However they are worded, all statements below give machine-learned estimates of the named method's results, not calculations or measurements. Some random noise has been added.

Property: stepwise interstitial binding energy; system: a single Fe interstitial trapped by a monovacancy with three C substituted in its first shell in diamond cubic Si (remark: all defects neutral); surrogate HSE06 value: 2.7 eV.
The interstitial-to-cluster binding energy for Si-I containing a single Cl interstitial attached to a vacancy with three Al on neighbouring lattice sites (remark: all defects neutral), according to surrogate HSE06, is 5.3 eV.
What does surrogate HSE06 give for the interstitial-to-cluster binding energy of diamond-cubic Ge (Fd-3m) containing a single Ta interstitial attached to a dopant-vacancy complex of composition In3V (remark: all defects neutral)? 2.4 eV.
Property: binding energy Eb (neutral pair from neutral constituents, > 0 is attractive); system: W_Ge-W_i in zinc-blende Si0.5Ge0.5 (F-43m, #216, long-range-ordered alloy); surrogate HSE06 value: 1.92 eV.
With the surrogate HSE06 functional, the association energy (neutral defects, isolated defects minus complex) for interstitial Hf next to interstitial O in zinc-blende SiGe (F-43m, an ordered alloy) works out to 0.8 eV.
The capture energy (drop in energy on adding one neutral interstitial to the neutral cluster) that surrogate HSE06 assigns to a cluster of two Ga substituted next to a vacancy in Ge with one Ru atom in an interstitial position attached is 3.56 eV.
[surrogate HSE06] The vacancy-dopant cluster binding energy (amount by which the neutral cluster lies below all its isolated neutral parts) for a cluster of two B and two Sb substituted next to a vacancy in diamond-cubic germanium (Fd-3m) is about 3.3 eV.
As for the B–Ga complex (B_i–Ga_Si) in zinc-blende SiGe (F-43m, modeled as an ordered alloy), the binding energy (positive if they attract) (between neutral defects) with surrogate HSE06 comes out at 1.05 eV.
Evaluating the E_bind (neutral pair from neutral constituents, positive if bound) for a complex of B at an interstitial site and Mn replacing Si in zinc-blende Si₀.₅Ge₀.₅ (ordered alloy structure) with surrogate HSE06 gives 3.64 eV.
